A fitted model's guesses for materials that may not exist:

Formula  Symmetry  System  Method  Remark  Result
monolayer SnSe on VN(100)  -  -  ML-r2SCAN+rVV10 with HSE06 band edges  this method failed a lab check  n-type SBH 0.4 eV
Bi₂TaTi₄  I4/mcm  -  ML-r²SCAN  -  estimated Eg 0.0 eV
amorphous Sc₂O₃-TiO₂ (molar ratio 37:63)  -  -  ML-r2SCAN+rVV10  a learned potential made the glass  material density 3.9 g/cm^3
SrCaC₂O₆  Pmc2₁  -  ML-r2SCAN+rVV10  -  incompressibility 79 GPa
Sn₂BeMgP₄  I4̄  iron substituting for tin (Fe_Sn)  ML-HSE  further charges may be stable  charge-state transition level (0/-) referenced to the VBM 0.4 eV
solid solution of rhodium in nickel at a temperature of 550 K  -  -  ML-r²SCAN  -  intergranular segregation free energy -0.3 eV
I-4 Zr3Te(110) on Pnma ScAlO3(100)  -  -  ML-r2SCAN+rVV10 with HSE06 band edges  this method failed a lab check  n-type SBH 1.8 eV
film of CuZn(110) on orthorhombic perovskite-type CaZrO₃(001)  -  -  ML-r2SCAN+rVV10 with HSE06 band edges  -  n-type SBH 1.9 eV
ScBi₃Se₆  P2₁/m  at 300 K  ML-r²SCAN  -  isotopically pure lattice thermal conductivity 0.6 W/mK
YZnPd  P-62m  Zn and Y on each other's sites, charge: 0  ML-r²SCAN  -  formation energy of a close antisite pair 1.6 eV
amorphous In₂O₃-SiO₂-WO₃ (molar ratio 47.1:33.8:19.1)  -  -  ML-r2SCAN+rVV10  a learned potential made the glass  Young modulus 86 GPa
AuPtGd₆La₆O₆  P6̄2m  -  ML-r2SCAN+rVV10  -  estimated Eg 0.0 eV
film of Al(111) on β-YF3-type YF₃(010)  -  -  ML-r2SCAN+rVV10  this method failed a lab check  separation work 0.3 J/m^2
amorphous SiO2/HfO2 with an oxide layer of 50% Ca and 50% Ce, at 10.9×10¹⁴ cations/cm²  -  -  ML-r²SCAN  a learned potential made the glass; this method failed a lab check; the HfO2 is largely crystalline  ΔVT -0.63 V
Hf₃CaN₅(130) surface  Cmcm  -  ML-r²SCAN  -  WF 3.8 eV
InAs/In₀.₃₁₂₅Al₀.₆₈₇₅As₀.₅₆₂₅Sb₀.₄₃₇₅ heterostructure, strained to In₀.₁₂₅Al₀.₈₇₅Sb (001)  -  -  ML-HSE06 with spin–orbit coupling  this method failed a lab check  CBM of In₀.₃₁₂₅Al₀.₆₈₇₅As₀.₅₆₂₅Sb₀.₄₃₇₅ relative to InAs 1.0 eV
InPrSr₂Se₅  Cmc2₁  -  ML-r2SCAN+rVV10  4f levels left out  estimated Eg 1.6 eV
solid solution of oxygen in platinum at a temperature of 650 K  -  -  ML-r²SCAN  -  intergranular segregation free energy -0.5 eV
Bi₃H₁₁C₁₁SeN₆O₂  I4̄  -  ML-G0W0 with spin-orbit coupling  -  estimated Eg 3.0 eV
film of P2₁/m HfSe₃(001) on P4̄m2 InGaSb₂(112) [zincblende (110)]  -  -  ML-r2SCAN+rVV10 with HSE06 band edges  -  VBM of HfSe₃ relative to InGaSb₂ -0.8 eV
monolayer MoS2 on NiSi2(111)  -  -  ML-r2SCAN+rVV10  -  work of adhesion W_adh for rigid separation 0.4 J/m^2
CaLaGaSnTe2  R-3m  -  ML-r²SCAN  -  elastic shear modulus 14 GPa
La3GaTiS7  P63  neutral Ti vacancy, Ti-rich  ML-r²SCAN  -  defect formation enthalpy ΔHf 1.9 eV
TiPb₂Si₂O₈(100) surface  P4bm  -  ML-r²SCAN  -  E_surf 0.9 J/m^2
Ta₂Mg₅Te₂Se₂S₄(113) surface  P4̄m2  from the bulk band edges  ML-r2SCAN+rVV10  -  VBM depth below vacuum 4.4 eV
Na3CoCr3Se8  R-3m  -  ML-HSE  -  estimated Eg 0.0 eV
C2/m AlNbO4(001) on Fd-3m C(111), fit 4  -  -  ML-r2SCAN+rVV10 with HSE06 band edges  -  VBM of AlNbO₄ relative to C -2.1 eV
Ge₂₀Te₅Se₆S₉  P1̄  -  ML-r2SCAN+rVV10  -  effective hole mass 0.5 m₀
BeV₄N₂(110) surface  Cmcm  -  ML-r²SCAN  -  H₂O adsorption energy (r2SCAN) -1.1 eV
ScB₂ contact to SiGe(001)  -  -  ML-r2SCAN with HSE06 band edges  this method failed a lab check  n-type SBH 0.5 eV
SrCr on amorphous Al2O3  -  -  ML-r²SCAN  a learned potential made the glass; this method failed a lab check  effective work function (EWF) 3.3 eV
AlPdNi  P4/nmm  -  ML-r²SCAN  -  unscreened plasma frequency 5.3 eV